Estimated by a model fitted to DFT

Task: estimate the ML-estimated r2SCAN+rVV10 result for Pm-3m SmRh(100) on P-31c Ti3O(10-11).
Answer: work of separation 4.59 J/m²

Q: What does ML-estimated r2SCAN+rVV10 give for MnO2(100) on Ca4Al6O13(100)?
A: The work of separation is 1.1 J/m².

Q: What does ML-estimated r2SCAN+rVV10 give for SrTl(111) on YPd3(111)?
A: The work of separation is 2.43 J/m².

Q: What does ML-estimated r2SCAN+rVV10 give for TaNi3(100) on CaPtF6(01-12) (remark: this method failed a lab check: work of separation)?
A: The work of separation is 1.78 J/m².

Q: What does ML-estimated r2SCAN+rVV10 give for V(110) on TaNi2(110)?
A: The work of separation is 4.94 J/m².

Q: What does ML-estimated r2SCAN+rVV10 give for K(111) on ScB2(0001)?
A: The work of separation is 1.85 J/m².

Q: What does ML-estimated r2SCAN+rVV10 give for TiSb2(112) on CaGa4O7(100) (remark: this method failed a lab check: work of separation)?
A: The work of separation is 1.61 J/m².

Task: estimate the ML-estimated r2SCAN+rVV10 result for Pt3Ge2(100) on CoGa(110).
Answer: work of separation 3 J/m²

Q: What does ML-estimated r2SCAN+rVV10 give for Rh(001) on FeSi-structured RhSi(001) (remark: this method has passed no lab check, and failed one on pairs that react)?
A: The work of separation is 4.05 J/m².

Task: estimate the ML-estimated r2SCAN+rVV10 result for I41/amd In2S3(001) on Pm-3m PbTiO3(100).
Answer: work of separation 0.93 J/m²

Q: What does ML-estimated r2SCAN+rVV10 give for La(001) on Sn-terminated 211 MAX-structured Ti2SnC(0001) (remark: this method has passed no lab check, and failed one on pairs that react)?
A: The work of separation is 2.62 J/m².

Task: estimate the ML-estimated r2SCAN+rVV10 result for Pt2Ge3(100) on Ni3P(110).
Answer: work of separation 2.51 J/m²